Estimated by a model fitted to DFT

| Formula | Functional | Remark | Result |
|---|---|---|---|
| film of molybdenum(110) on VSi-ended A15-type trivanadium silicide (001) | ML-estimated r2SCAN+rVV10 | this method has passed no lab check, and failed one on pairs that react | ideal work of separation (W_sep) 5.11 J m-2 |
| Pm-3m Pd3Sn(110) on Pm-3m SrHg(111) | ML-estimated r2SCAN+rVV10 | - | separation work 2.36 J m-2 |
| Fm-3m Pb(111) on P2/c GdTaO4(010) | ML-estimated r2SCAN+rVV10 | this method failed a lab check: work of separation | separation work 0.43 J m-2 |
| rhombohedral bismuth(01-12) on tetragonal Zr2Ni(110) | ML-estimated r2SCAN+rVV10 | - | separation work 2.46 J m-2 |